Y2Nb7Co12B2P6 (space group I-4m2) was studied in ML-r²SCAN, where its RMS Fermi velocity equals 1.58 ×10⁵ m/s. cubic LaAu4Si (space group F-43m, No. 216) was studied in ML-r²SCAN, where its RMS Fermi velocity equals 4.96 ×10⁵ m/s. Within ML-r²SCAN, trigonal La2Au6Si (space group P-3m1, No. 164) is found to have an RMS Fermi velocity of 6.46 ×10⁵ m/s. Tb2Pt9Ga3 (space group C2/c) was studied in ML-r²SCAN, where its RMS Fermi velocity equals 3.62 ×10⁵ m/s. cubic Co5Pt (space group Fd-3m, No. 227) was studied in ML-r²SCAN, where its RMS Fermi velocity equals 4.53 ×10⁵ m/s. Within ML-r²SCAN, hexagonal LaFe2Rh3 (space group P6/mmm, No. 191) is found to have an RMS Fermi velocity of 4.10 ×10⁵ m/s. orthorhombic V12Pt3Mo (space group Pmmm, No. 47) was studied in ML-r²SCAN, where its RMS Fermi velocity equals 1.91 ×10⁵ m/s. Within ML-r²SCAN, hexagonal MoTiCSe (space group P63mc, No. 186) is found to have an RMS Fermi velocity of 3.72 ×10⁵ m/s. hexagonal Zr3Pt2AuAl3 (space group P-62m, No. 189) was studied in ML-r²SCAN, where its RMS Fermi velocity equals 3.66 ×10⁵ m/s. Within ML-r²SCAN, monoclinic Ti2Ta3Si4 (space group P21/c, No. 14) is found to have an RMS Fermi velocity of 4.23 ×10⁵ m/s. Within ML-r²SCAN, Zn6AlSi (space group Pmm2) is found to have an RMS Fermi velocity of 11.9 ×10⁵ m/s. Zr2Fe2Pt15 (space group R-3m) was studied in ML-r²SCAN, where its RMS Fermi velocity equals 3.00 ×10⁵ m/s. Within ML-r²SCAN, rhombohedral CoSi8Ni8AgPd14 (space group R-3m, No. 166) is found to have an RMS Fermi velocity of 3.71 ×10⁵ m/s. Within ML-r²SCAN, tetragonal Nd7Co6Al7 (space group P4/mbm, No. 127) is found to have an RMS Fermi velocity of 1.90 ×10⁵ m/s. Within ML-r²SCAN, triclinic Ca2NiIr4P3 (space group P1, No. 1) is found to have an RMS Fermi velocity of 2.51 ×10⁵ m/s. Ag2Ga2Bi (space group P4/mbm) was studied in ML-r²SCAN, where its RMS Fermi velocity equals 10.3 ×10⁵ m/s.